Crystal & Functional & Remark & Young's modulus of elasticity [GPa] \\
\hline
a-Si$_{0.84}$Al$_{0.16}$O$_{0.862}$N$_{0.705}$ & ML-r2SCAN+rVV10 & a learned potential made the glass & 159 \\
a-Si$_{62}$C$_{38}$ (mass density 2.253 g cm⁻³) & ML-r2SCAN+rVV10 & a learned potential made the glass & 140 \\
a-Sb$_{44}$Ba$_{17}$Se$_{34}$Te$_5$ & ML-r2SCAN+rVV10 & a learned potential made the glass & 25.2 \\
a-Sb$_{30}$As$_{19}$Se$_{33}$S$_{18}$ & ML-r2SCAN+rVV10 & a learned potential made the glass & 19.2 \\
amorphous 72.6ZnO-27.4Al$_2$O$_3$ (mol%) & ML-r2SCAN+rVV10 & a learned potential made the glass & 107 \\
amorphous Bi49In32Zn19 oxide & ML-r2SCAN+rVV10 & a learned potential made the glass & 59 \\
a-Si$_{0.75}$Mg$_{0.2}$Ca$_{0.05}$O$_{0.7}$N$_{0.7}$ & ML-r2SCAN+rVV10 & a learned potential made the glass & 151 \\
amorphous Zn76Te24 & ML-r2SCAN+rVV10 & a learned potential made the glass & 52.1 \\
amorphous 37.7Al$_2$O$_3$-46.4CaO-7.2B$_2$O$_3$-8.7SiO$_2$ (mol%) & ML-r2SCAN+rVV10 & a learned potential made the glass & 90 \\
amorphous 62.2SiO$_2$-22Li$_2$O-15.9GeO$_2$ (mol%) & ML-r2SCAN+rVV10 & a learned potential made the glass & 67 \\
amorphous 37Ta$_2$O$_5$-31.1La$_2$O$_3$-21.8TiO$_2$-10.1WO$_3$ (mol%) & ML-r2SCAN+rVV10 & a learned potential made the glass & 84 \\
a-P$_{56}$H$_{39}$N$_5$ (mass density 1.426 g cm⁻³) & ML-r2SCAN+rVV10 & a learned potential made the glass & 20.4 \\